Machine-learning estimates for materials that may not exist:

Q: What does ML-r²SCAN+U give for Sr4Nb3VO12 in Im-3m?
A: The free-carrier plasma frequency is 2.32 eV.

Task: estimate the ML-r²SCAN+rVV10 result for Ba2SrBr6 in P2/m.
Answer: predicted band gap Eg 4.92 eV

Task: estimate the ML-r2SCAN meta-GGA result for Hf6Zr4Co2I3N5 in P-4m2.
Answer: heat of formation -1.23 eV/atom

Q: What does ML-r2SCAN meta-GGA give for Ca3Ni17O20 in P-4?
A: The isotropic average of the lattice thermal conductivity tensor at 300 K without isotopic disorder (phonon Boltzmann equation, r2SCAN meta-GGA) is 11.4 W/(m·K).

Task: estimate the ML-r2SCAN meta-GGA result for melt-quenched amorphous Mg15.6Zr14Si6Ba4.4O60 (remark: a learned potential made the glass).
Answer: ε(0) 14.2

Task: estimate the ML-r2SCAN meta-GGA result for Sc2Ga in Pnma.
Answer: bulk modulus B0 74 GPa

Q: What does ML-r2SCAN meta-GGA give for ZrRh4Ir in R-3?
A: The free-carrier plasma frequency is 4.37 eV.

Task: estimate the ML-r²SCANh result for Sr8Ca7CoCu8O24 in P-1.
Answer: predicted band gap Eg 1.95 eV

Task: estimate the ML-HSE06 hybrid DFT result for CsK2Bi2Br9 in P321.
Answer: predicted band gap Eg 3.28 eV

Task: estimate the ML-r2SCAN meta-GGA result for amorphous As84Sr16 oxynitride with 35% N (remark: a learned potential made the glass).
Answer: predicted energy gap including band tails 2.48 eV

Q: What does ML-r2SCAN meta-GGA give for Y5SiS4 in I4/m?
A: The electrical resistivity at 300 K is 20.8 micro-ohm cm.

Q: What does ML-r²SCAN+U give for FeV3I2(PO4)6 in R3m?
A: The effective mass (holes) is 9.1 m_e.

Q: What does ML-RPBE give for the (01-18) surface of InGeTe in R-3m?
A: The Ead of N using RPBE is 1.56 eV.

Q: What does ML-HSE06+SOC give for the Ge0.625Si0.375–CdSe heterointerface, strained to GaAs (001) (remark: this method failed a lab check)?
A: The VBO (Si0.375Ge0.625 relative to CdSe) is 0.90 eV.

Task: estimate the ML-r2SCAN meta-GGA result for the (001) surface of Li2Ga2Hg4SeS7 in I-42m.
Answer: ionisation energy 5.94 eV

Q: What does ML-RPBE give for the (110) surface of LaYInAl in F-43m?
A: The Ead of C using RPBE is 2.15 eV.